Machine-learning estimates, not calculations

Calculations on TiB2(10-11) (P6/mmm)/Nb2GaC(0001) (P6_3/mmc) with ML-estimated r²SCAN+rVV10 yield a separation work of 4.8 J/m2.